Estimates, from a fitted model

Columns: ML-estimated lattice constant [Å]; ML-estimated volume per atom [Å³]; ML-estimated modulus of compression [gigapascals]; ML-estimated Debye temperature [K]
Co0.1Mn1.9C (R-3m) = 4.759 9.9 171 536
cubic Li₂KAgCl₆ (Fm3̄m) = 8.26 23 21.9 198
cubic CuCr₁.₈₈Sn₀.₁₂S₄ (Fd3̄m) = 10.26 17.2 95 335
RbVN2 (Fd-3m) = 6.37 17.0 80 361
tetragonal YPdSb₅ (P4/mmm) = 5.339 26 73 213
cubic Al₀.₅Mg₀.₅ (Fm3̄m) = 5.314 19.6 52 402
rhombohedral Cd₅Fe₆Ni (R3̄m) = 4.647 15.5 99 273
cubic Cr₂Mo₄N (Fd3̄m) = 8.91 13.0 280 400